Estimates for ideal, clean interfaces

Calculations on Au (111)/TmTl (111) with estimated r2SCAN+rVV10 yield a work of separation of 2.6 J m-2.
With estimated r2SCAN+rVV10, we obtain for Ti (0001) bonded to VC (110) (remark: this method has passed no lab check, and failed one on pairs that react) a work of separation of 5.91 J m-2.
With estimated r2SCAN+rVV10, we obtain for Pmmn Cu3Al(001) on P63/mmc Pm(0001) a work of separation of 2.83 J m-2.
With estimated r2SCAN+rVV10, we obtain for Tc (10-11)/LiTl (100) a work of separation of 2.39 J m-2.
Calculations on Pbam Ru5Si3(010) on P-3m1 CaZn2P2(10-11) with estimated r2SCAN+rVV10 (remark: this method failed a lab check: work of separation) yield a work of separation of 1.86 J m-2.
Calculations on ThSe (100)/TiO (201) with estimated r2SCAN+rVV10 yield a work of separation of 1.78 J m-2.
With estimated r2SCAN+rVV10, we obtain for Au (111) bonded to Sn-ended CaSnO3 (010) (remark: this method failed a lab check: a work of adhesion's change between two substrates) a work of separation of 1.12 J m-2.
Calculations on P63/mmc Mg(0001) on P-3m1 NiTe2(0001) with estimated r2SCAN+rVV10 yield a work of separation of 1.01 J m-2.
Calculations on Mg (0001)/YRh2 (100) with estimated r2SCAN+rVV10 yield a work of separation of 2.48 J m-2.
With estimated r2SCAN+rVV10, we obtain for BP (110)/PrScO3 (001) a work of separation of 1.87 J m-2.
With estimated r2SCAN+rVV10, we obtain for PrCd (111)/MgAu (100) a work of separation of 2.34 J m-2.
With estimated r2SCAN+rVV10, we obtain for NbRu (111)/SrHBr (001) (remark: this method failed a lab check: work of separation) a work of separation of 0.77 J m-2.